Predictions of a model fitted to DFT for materials that may not exist (not simulated directly).

| Compound | Space group | Case | Method | Remark | (1-/0) defect level above the top of the valence band [eV] |
|---|---|---|---|---|---|
| trigonal La2S2Se | P-3m1 | point defect N_{Se} | ML-HSE06 | further charges may be stable | 0.72 |